Approximate values from a learned model for real and hypothetical materials (not first-principles results):

amorphous SiO$_2$/HfO$_2$ gate stack with 75% Gd–25% Eu oxide dipole layer
functional: ML-r2SCAN
remark: a learned potential made the glass; this method failed a lab check; the HfO2 is largely crystalline
ΔVt: -0.451 V

orthorhombic VCu$_2$P$_3$ (space group Pmc2$_1$)
functional: ML-r2SCAN
enthalpy of formation: -0.29 eV atom⁻¹

(211)-oriented orthorhombic Y$_6$Bi$_2$TeAs$_4$Se$_2$ surface (space group Pmmm)
functional: ML-RPBE
E$_{ad}$ of O using RPBE: -0.74 eV

film of CuZn(110) on orthorhombic perovskite-structured lanthanum scandate (010)
functional: ML-r2SCAN+rVV10
remark: this method failed a lab check
work of separation (WoS): 1.31 J/m^2

a-B$_2$O$_3$-CaO-Al$_2$O$_3$ (molar ratio 35.4:61.1:3.5)
functional: ML-r2SCAN+rVV10
remark: a learned potential made the glass
volumetric mass density: 2.69 g/cm3

RbGdSe2 (space group R3), Gd and Rb on each other's sites, charge: 0
functional: ML-r2SCAN+rVV10
close anti-site pair energy: 1.96 eV

cubic Tb$_6$PaSe$_8$ (space group Fm$\bar{3}$m)
functional: ML-r2SCAN
modulus of rigidity: 40.4 GPa

monoclinic TlSrPSe$_4$ (space group P2$_1$/m), neutral selenium vacancy, μ_Se at the Se-rich limit
functional: ML-r2SCAN
E$_f$: 0.98 eV